These calculated values have been blurred a little, so none is exact

| crystal | case | method | remark | result |
|---|---|---|---|---|
| α-quartz SiO2 | substitutional C on the Si sublattice beside substitutional As on the Si sublattice | approximate HSE06 | the host may rearrange around As_Si–C_Si(-1) | ε(+1/-1) − E_V 3.66 eV |
| 4H-SiC | Ga_Si substitution paired with a C interstitial | approximate HSE06 | - | +1/0 thermodynamic level (from VBM) 1.52 eV |
| m-HfO2 | Ba in place of one Hf atom paired with Sr in place of one Hf atom | approximate HSE06 | - | -2/-4 level relative to the VBM 2.22 eV |
| wurtzite AlN | complex of a Zr atom occupying an Al site and a vacant N site | approximate HSE06 | Zr_Al–v_N(+4) may not be converged; at or just beyond a band edge in HSE06 | +4/+3 ionization level above the VBM 0.29 eV |